Compound	Symmetry	Method	Estimated band gap [eV]
tetragonal OsBaK$_2$O$_4$	I$\bar{4}$m2, no. 119	ML-hybrid DFT (HSE06)	1.73
rhombohedral Bi$_3$Y$_7$KSe$_3$	R3, no. 146	ML-hybrid DFT (HSE06)	0.00
orthorhombic RhCsGeSeS$_3$	Cmm2, no. 35	ML-hybrid DFT (HSE06)	2.20
orthorhombic ordered MgSe$_{0.5}$Te$_{0.5}$	Pna2$_1$, no. 33	ML-DD-r2SCANH with spin-orbit coupling	3.97
monoclinic Sn$_3$Al$_2$Sb$_2$	Pm, no. 6	ML-HSE06+D3	0.13
hexagonal La$_5$As$_4$Au$_5$Br$_9$	P6$_3$mc, no. 186	ML-hybrid DFT (HSE06)	0.20
monoclinic In$_4$V$_2$Se$_6$S$_3$	P2/m, no. 10	ML-hybrid DFT (HSE06)	1.26
NaAlSe2	Pna21	ML-hybrid DFT (HSE06)	3.78
Ga4GeBi2Se	I-42m	ML-hybrid DFT (HSE06)	0.00
tetragonal Ga$_3$LiAs$_2$S$_2$	P$\bar{4}$m2, no. 115	ML-DD-r2SCANH with spin-orbit coupling	2.08
cubic Al$_2$Zn$_3$F$_{12}$	Ia$\bar{3}$d, no. 230	ML-hybrid DFT (HSE06)	7.52
C12H8CuIN2	P-1	ML-hybrid DFT (HSE06)	2.08